Surrogate-model predictions

Q: What does estimated HSE06 give for the Ga$_{\mathrm{Sn}}$-Lu$_{\mathrm{Sn}}$ associate in alpha-stannous oxide (P4/nmm)?
A: The E$_{bind}$ for neutral pair from neutral constituents (> 0 is attractive) is 0.52 eV.